Approximate values: calculated results with some random noise added.

The approximate r2SCAN meta-GGA value of the ΔEm for migration in the (0 0 1) plane for platinum diffusing interstitially in hexagonal BN (P6_3/mmc, neutral) is 0.1 eV.
Result for V_Zn-mediated Mg_Zn diffusion in zinc blende ZnS (F-43m, -2 charge state), approximate HSE06 hybrid DFT level, barrier to long-range migration in three dimensions: 1.2 eV.
Applied to hydrogen diffusing interstitially in cuprite Cu2O (Pn-3m, -1 charge state) (remark: The lowest form's or the saddle's largest moves, in the smaller cell and then in HSE06, add up to over 0.8 Å, so HSE06's value is less sure), approximate HSE06 hybrid DFT gives the barrier to long-range migration in three dimensions as about 0.85 eV.
Method: approximate HSE06 hybrid DFT; property: barrier to long-range migration in three dimensions; structure: zirconium diffusing interstitially in zinc blende CdTe (F-43m, +4 charge state); value: 1.74 eV.
The short answer is that the approximate r2SCAN meta-GGA barrier to long-range migration in three dimensions for H migration by the interstitial mechanism in BAs (F-43m, zinc-blende, charge +1) is 0.73 eV.
Based on approximate HSE06 hybrid DFT, the barrier to long-range migration in three dimensions for C migration by the interstitial mechanism in MgO (Fm-3m, rock-salt, charge +4) is estimated at 2.7 eV.
